Values estimated by a neural network for known or invented materials:

Q: What does ML-r²SCAN give for the (312) surface of Y7IrV8O32 (space group I-4)?
A: The VBM depth below vacuum is 5.65 eV.

Task: estimate the ML-r²SCAN result for the (001) surface of HgGe2O5 (space group C2/c).
Answer: VBM depth below vacuum 6.84 eV